Machine-learning estimates, not calculations

Within ML-predicted HSE06, P on O's site next to Se on O's site in rutile GeO2 (P42/mnm) (remark: shallow levels aren't counted) is found to have a E(+1/0) − E_VBM of 2.1 eV.